Estimated by a model fitted to DFT

- P6422 TaSi2(10-11) on Fddd RuAl2(101): estimated r2SCAN+rVV10 (remark: this method failed a lab check: work of separation) ideal work of separation 3.3 J m-2
- film of Be(0001) on Pt-terminated delafossite-type PtCoO<sub>2</sub>(0001): estimated r2SCAN+rVV10 (remark: this method has passed no lab check, and failed one on pairs that react) ideal work of separation 6.2 J m-2
- PbCl<sub>2</sub>(001) [Pnma] with a LaTe(100) [Fm-3m] overlayer: estimated r2SCAN+rVV10 (remark: this method failed a lab check: work of separation) ideal work of separation 0.6 J m-2
- Sr<sub>2</sub>Ru<sub>3</sub>O<sub>10</sub>(100) [C2/m] with a Nb<sub>2</sub>GaC(0001) [P6<sub>3</sub>/mmc] overlayer: estimated r2SCAN+rVV10 ideal work of separation 4.6 J m-2